Values estimated by a neural network (not calculations):

Task: estimate the ML-r2SCAN with HSE06 band edges result for the strontium monosilicide/AlGaN2 (0001) interface (remark: this method failed a lab check).
Answer: Schottky barrier to the conduction band 0.57 eV

Q: What does ML-r2SCAN with HSE06 band edges give for the RuGa/c-BN (001) interface (remark: this method failed a lab check)?
A: The Schottky barrier to the conduction band is 3.46 eV.

Task: estimate the ML-r2SCAN with HSE06 band edges result for the chromium monoboride/InGaAs2 (001) interface (remark: this method failed a lab check).
Answer: Schottky barrier to the conduction band -0.08 eV

Q: What does ML-r2SCAN with HSE06 band edges give for Nb3Pt on ZnO(000-1) (remark: this method failed a lab check)?
A: The Schottky barrier to the conduction band is 0.20 eV.